Predictions of a model fitted to DFT (not simulated directly)

compound  functional  remark  result
orthorhombic AlInN$_2$ (010) [wurtzite (10-10)] grown on tetragonal Ca$_4$Sb$_2$O (001)  ML-r2SCAN+rVV10 with HSE06 band edges  -  conduction band offset (AlInN$_2$ relative to Ca$_4$Sb$_2$O) -0.53 eV
rhombohedral Bi$_2$Te$_3$ (0001) grown on rhombohedral ZnPdF$_6$ (01$\bar{1}$2)  ML-r2SCAN+rVV10 with HSE06 band edges  -  conduction band offset (Bi$_2$Te$_3$ relative to ZnPdF$_6$) -0.27 eV
cubic SrO (100) grown on cubic Cu$_3$NbS$_4$ (110)  ML-r2SCAN+rVV10 with HSE06 band edges  -  conduction band offset (SrO relative to Cu$_3$NbS$_4$) 1.56 eV
tetragonal MgH$_2$ (100) grown on cubic MgSe (100)  ML-r2SCAN+rVV10 with HSE06 band edges  -  conduction band offset (MgH$_2$ relative to MgSe) 0.68 eV
cubic CeO$_2$ (111) grown on B3 BeTe (110)  ML-r2SCAN+rVV10 with HSE06 band edges  -  conduction band offset (CeO$_2$ relative to BeTe) -1.58 eV
monoclinic BiO$_2$ (100) grown on rhombohedral RbSmO$_2$ (0001)  ML-r2SCAN+rVV10 with HSE06 band edges  4f levels left out  conduction band offset (BiO$_2$ relative to RbSmO$_2$) -3.66 eV
tetragonal LiOH (001) grown on tetragonal CdZnTe$_2$ (100) [zincblende (110)], lattice match 2  ML-r2SCAN+rVV10 with HSE06 band edges  -  conduction band offset (LiOH relative to CdZnTe$_2$) 3.78 eV
rhombohedral MgCN$_2$ (11$\bar{2}$0) grown on tetragonal GeO$_2$ (100)  ML-r2SCAN+rVV10 with HSE06 band edges  -  conduction band offset (MgCN$_2$ relative to GeO$_2$) 3.52 eV
P63mc GaN(11-20) on I-42d AgGaS2(110)  ML-r2SCAN+rVV10 with HSE06 band edges  -  conduction band offset (GaN relative to AgGaS$_2$) 0.32 eV
F-43m SiC(110) on Fddd RuGa2(111)  ML-r2SCAN+rVV10 with HSE06 band edges  -  conduction band offset (SiC relative to RuGa$_2$) -0.12 eV
B1 LiF (100) grown on trigonal Ge$_2$Sb$_2$Te$_5$ (0001)  ML-r2SCAN+rVV10 with HSE06 band edges  -  conduction band offset (LiF relative to Ge$_2$Sb$_2$Te$_5$) 5.98 eV
orthorhombic Au$_2$O$_3$ (100) grown on chalcopyrite CaGeN$_2$ (110)  ML-r2SCAN+rVV10 with HSE06 band edges  -  conduction band offset (Au$_2$O$_3$ relative to CaGeN$_2$) -1.91 eV
hexagonal MoSe$_2$ (0001) grown on cubic perovskite KMgH$_3$ (100)  ML-r2SCAN+rVV10 with HSE06 band edges  -  conduction band offset (MoSe$_2$ relative to KMgH$_3$) -2.69 eV
tetragonal K$_2$PdCl$_4$ (001) grown on rhombohedral Bi$_2$Te$_2$S (0001)  ML-r2SCAN+rVV10 with HSE06 band edges  -  conduction band offset (K$_2$PdCl$_4$ relative to Bi$_2$Te$_2$S) 2.32 eV
orthorhombic GeF$_2$ (101) grown on tetragonal CuInSe$_2$ (101)  ML-r2SCAN+rVV10 with HSE06 band edges  -  conduction band offset (GeF$_2$ relative to CuInSe$_2$) 2.42 eV
Pnma BaCO3(100) on Pm-3m UO3(110)  ML-r2SCAN+rVV10 with HSE06 band edges  -  conduction band offset (BaCO$_3$ relative to UO$_3$) 3.48 eV
tetragonal InGaSb$_2$ (100) [zincblende (110)] grown on tetragonal Ba$_2$PbO$_4$ (001)  ML-r2SCAN+rVV10 with HSE06 band edges  -  conduction band offset (InGaSb$_2$ relative to Ba$_2$PbO$_4$) 0.05 eV
tetragonal PdS (110) grown on orthorhombic MgB$_4$ (101)  ML-r2SCAN+rVV10 with HSE06 band edges  -  conduction band offset (PdS relative to MgB$_4$) -1.06 eV
C2/m ZnV2O6(201) on I-42d CuAlS2(110)  ML-r2SCAN+rVV10 with HSE06 band edges  -  conduction band offset (ZnV$_2$O$_6$ relative to CuAlS$_2$) -1.89 eV
4H SiC (11$\bar{2}$0) grown on cubic GaAs (100), lattice match 2  ML-r2SCAN+rVV10 with HSE06 band edges  -  conduction band offset (SiC relative to GaAs) 0.93 eV
hexagonal CrSi$_2$ (10$\bar{1}$0) grown on hexagonal MoTe$_2$ (0001)  ML-r2SCAN+rVV10 with HSE06 band edges  -  conduction band offset (CrSi$_2$ relative to MoTe$_2$) 0.72 eV
tetragonal YPO$_4$ (110) grown on cubic PbTiO$_3$ (100)  ML-r2SCAN+rVV10 with HSE06 band edges  -  conduction band offset (YPO$_4$ relative to PbTiO$_3$) 3.60 eV
Pnna BiTaO4(010) on P4/mbm KAlF4(001), fit 2  ML-r2SCAN+rVV10 with HSE06 band edges  -  conduction band offset (BiTaO$_4$ relative to KAlF$_4$) -2.41 eV
Pna21 ZnSiN2(010) on Pnma ThS2(001)  ML-r2SCAN+rVV10 with HSE06 band edges  -  conduction band offset (ZnSiN$_2$ relative to ThS$_2$) 2.18 eV
orthorhombic ZnCl$_2$ (010) grown on cubic ZrO$_2$ (110)  ML-r2SCAN+rVV10 with HSE06 band edges  -  conduction band offset (ZnCl$_2$ relative to ZrO$_2$) 0.42 eV
Fm-3m SrO(100) on Pm-3m CsBr(110)  ML-r2SCAN+rVV10 with HSE06 band edges  -  conduction band offset (SrO relative to CsBr) 0.40 eV
orthorhombic Sb$_2$S$_3$ (100) grown on trigonal SiO$_2$ (10$\bar{1}$0)  ML-r2SCAN+rVV10 with HSE06 band edges  -  conduction band offset (Sb$_2$S$_3$ relative to SiO$_2$) -2.88 eV
P4mm PbTiO3(210) on Pa-3 MgSe2(100)  ML-r2SCAN+rVV10 with HSE06 band edges  -  conduction band offset (PbTiO$_3$ relative to MgSe$_2$) -0.83 eV
R-3m MgCN2(11-20) on C2/c Y2SiO5(20-1)  ML-r2SCAN+rVV10 with HSE06 band edges  -  conduction band offset (MgCN$_2$ relative to Y$_2$SiO$_5$) -0.12 eV
wurtzite-stannite Cu$_2$CdSiS$_4$ (010) grown on trigonal PtS$_2$ (0001)  ML-r2SCAN+rVV10 with HSE06 band edges  -  conduction band offset (Cu$_2$CdSiS$_4$ relative to PtS$_2$) 1.25 eV
P4/nmm BiOF(001) on Cm AlGa3N4(010) [wurtzite (11-20)]  ML-r2SCAN+rVV10 with HSE06 band edges  -  conduction band offset (BiOF relative to AlGa$_3$N$_4$) -1.38 eV
F-43m AlSb(110) on Fm-3m PbPo(100)  ML-r2SCAN+rVV10 with HSE06 band edges  -  conduction band offset (AlSb relative to PbPo) 1.38 eV